Approximate values: calculated results with some random noise added.

For a system consisting of the AlGaSb2 (110)–niobium interface (remark: this method failed a lab check: a barrier's change between two contacts on one III–V crystal; this method failed a lab check: a barrier's change between two nitrides or other such compounds on Si or Ge), the approximate r²SCAN with HSE06 band edges hole Schottky barrier is about -0.18 eV.
With exchange and correlation described by approximate r²SCAN, the migration energy for two-dimensional diffusion in the (0 0 1) plane for Sb migration by the interstitial mechanism in YOF (R-3m, rhombohedral, charge -1) (remark: In r2SCAN the search met a form with two or more host atoms on other elements' sites, 1.8 eV under the path's top) is about 1.72 eV.
For the (O_Se + Re_W) complex in 2H-WSe2, the approximate HSE E(+1/0) - E_VBM is about 0.57 eV.
Turning to Sn for Si in plane 4 (site 1, with 4 Si as neighbours) at a contact of amorphous Ti0.50Si0.50 on Si, sample 14, the approximate r²SCAN (Ansatz, on VASP's structure) E_seg relative to the bulk amounts to -0.06 eV.
